Values estimated by a neural network for known or invented materials (not first-principles results):

Compound  Functional  Remark  Result
R-3c GaF3(01-12) on C2/c BiO2(111)  ML-r2SCAN+rVV10 with HSE06 band edges  -  E_v(GaF3) - E_v(BiO2) -3.3 eV
InSbS3 (001) [Pnma]/Cu2CdSnS4 (001) [I-42m] heterointerface  ML-r2SCAN+rVV10 with HSE06 band edges  -  E_v(InSbS3) - E_v(Cu2CdSnS4) -1.4 eV
PrN (100) [Fm-3m]/Bi12SiO20 (100) [I23] heterointerface  ML-r2SCAN+rVV10 with HSE06 band edges  4f levels left out  E_v(PrN) - E_v(Bi12SiO20) 2.0 eV
ZrS2 (0001) [P-3m1]/Sr3SiO5 (101) [P4/ncc] heterointerface  ML-r2SCAN+rVV10 with HSE06 band edges  -  E_v(ZrS2) - E_v(Sr3SiO5) 0.6 eV
Sr2GeSe4 (100) [Ama2]/PbF4 (001) [I4/mmm] heterointerface  ML-r2SCAN+rVV10 with HSE06 band edges  -  E_v(Sr2GeSe4) - E_v(PbF4) 3.3 eV
Bi2Se3 (0001) [R-3m]/CaF2 (111) [Fm-3m] heterointerface  ML-r2SCAN+rVV10 with HSE06 band edges  -  E_v(Bi2Se3) - E_v(CaF2) 3.7 eV
RbO (011) [Immm]/GaP (110) [F-43m] heterointerface  ML-r2SCAN+rVV10 with HSE06 band edges  -  E_v(RbO) - E_v(GaP) 0.9 eV
Cs2PtC2 (11-20) [P-3m1]/CuGaSe2 (103) [I-42d] heterointerface  ML-r2SCAN+rVV10 with HSE06 band edges  -  E_v(Cs2PtC2) - E_v(CuGaSe2) 0.5 eV
F-43m BeTe(110) on C2/c SnNb2O6(100)  ML-r2SCAN+rVV10 with HSE06 band edges  -  E_v(BeTe) - E_v(SnNb2O6) 0.7 eV
RbHoS2 (11-20) [R-3m]/AlAsO4 (10-12) [P3_121] heterointerface, fit 2  ML-r2SCAN+rVV10 with HSE06 band edges  4f levels left out  E_v(RbHoS2) - E_v(AlAsO4) 3.2 eV
Nd2O2Te (101) [I4/mmm]/Sb2TeSe2 (0001) [R3m] heterointerface  ML-r2SCAN+rVV10 with HSE06 band edges  4f levels left out  E_v(Nd2O2Te) - E_v(Sb2TeSe2) 0.7 eV
CaCd2As2 (0001) [P-3m1]/Te (10-10) [P3_121] heterointerface, fit 2  ML-r2SCAN+rVV10 with HSE06 band edges  -  E_v(CaCd2As2) - E_v(Te) 0.2 eV
F-43m ZnTe(110) on Fm-3m CaSe(100), fit 2  ML-r2SCAN+rVV10 with HSE06 band edges  -  E_v(ZnTe) - E_v(CaSe) 0.5 eV
Mg2GeO4 (110) [Fd-3m]/BaCu2O2 (100) [I4_1/amd] heterointerface  ML-r2SCAN+rVV10 with HSE06 band edges  -  E_v(Mg2GeO4) - E_v(BaCu2O2) -2.9 eV
SnO2 (100) [P4_2/mnm]/KNdTe2 (10-14) [R-3m] heterointerface  ML-r2SCAN+rVV10 with HSE06 band edges  4f levels left out  E_v(SnO2) - E_v(KNdTe2) -3.0 eV
CdAs2 (100) [I4_122]/BaSnO3 (100) [Pm-3m] heterointerface, fit 3  ML-r2SCAN+rVV10 with HSE06 band edges  -  E_v(CdAs2) - E_v(BaSnO3) 2.4 eV
KPrO2 (10-14) [R-3m]/Mg2NF (001) [I4_1/amd] heterointerface  ML-r2SCAN+rVV10 with HSE06 band edges  4f levels left out  E_v(KPrO2) - E_v(Mg2NF) -1.5 eV
R-3m KLuS2(0001) on I-42d CuInSe2(101)  ML-r2SCAN+rVV10 with HSE06 band edges  -  E_v(KLuS2) - E_v(CuInSe2) 0.6 eV
Cu2CdSiTe4 (001) [I-42m]/SrSe (100) [Fm-3m] heterointerface  ML-r2SCAN+rVV10 with HSE06 band edges  -  E_v(Cu2CdSiTe4) - E_v(SrSe) 0.9 eV
Ba2OTe (001) [P4/nmm]/Ca3Ti2O7 (100) [Cmc2_1] heterointerface  ML-r2SCAN+rVV10 with HSE06 band edges  -  E_v(Ba2OTe) - E_v(Ca3Ti2O7) 1.5 eV
GdScO3 (100) [Pnma]/InGaP2 (100) [P-4m2] [zincblende (110)] heterointerface  ML-r2SCAN+rVV10 with HSE06 band edges  4f levels left out  E_v(GdScO3) - E_v(InGaP2) -2.6 eV
LaFeO3 (100) [Pnma]/WSe2 (0001) [P6_3/mmc] heterointerface  ML-r2SCAN+rVV10 with HSE06 band edges  -  E_v(LaFeO3) - E_v(WSe2) -1.5 eV
NaBr (110) [Fm-3m]/MnF2 (100) [P4_2/mnm] heterointerface  ML-r2SCAN+rVV10 with HSE06 band edges  -  E_v(NaBr) - E_v(MnF2) -0.3 eV
RbF (100) [Fm-3m]/SnF3 (100) [Fm-3m] heterointerface  ML-r2SCAN+rVV10 with HSE06 band edges  -  E_v(RbF) - E_v(SnF3) -2.0 eV
F-43m ZnTe(110) on P63/mmc MoTe2(0001), fit 2  ML-r2SCAN+rVV10 with HSE06 band edges  -  E_v(ZnTe) - E_v(MoTe2) -0.3 eV
P21/c TaON(100) on P3121 AlAsO4(10-12), fit 4  ML-r2SCAN+rVV10 with HSE06 band edges  -  E_v(TaON) - E_v(AlAsO4) 2.1 eV
CaSc2O4 (001) [Pnma]/Rb2Se3 (110) [Cmc2_1] heterointerface  ML-r2SCAN+rVV10 with HSE06 band edges  -  E_v(CaSc2O4) - E_v(Rb2Se3) -1.7 eV
ScN (100) [Fm-3m]/InSb (110) [F-43m] heterointerface, fit 2  ML-r2SCAN+rVV10 with HSE06 band edges  -  E_v(ScN) - E_v(InSb) -0.4 eV
Te4O9 (0001) [R-3]/Ga2O3 (100) [C2/m] heterointerface  ML-r2SCAN+rVV10 with HSE06 band edges  -  E_v(Te4O9) - E_v(Ga2O3) 0.3 eV
BaSiO3 (001) [P2_12_12_1]/AlInN2 (100) [Pmc2_1] [wurtzite (11-20)] heterointerface  ML-r2SCAN+rVV10 with HSE06 band edges  -  E_v(BaSiO3) - E_v(AlInN2) -2.4 eV
HfZrO4 (110) [P-1] [baddeleyite (110)]/SnO2 (100) [P4_2/mnm] heterointerface  ML-r2SCAN+rVV10 with HSE06 band edges  -  E_v(HfZrO4) - E_v(SnO2) 0.6 eV
InP (110) [F-43m]/AlAs (110) [F-43m] heterointerface  ML-r2SCAN+rVV10 with HSE06 band edges  -  E_v(InP) - E_v(AlAs) 0.1 eV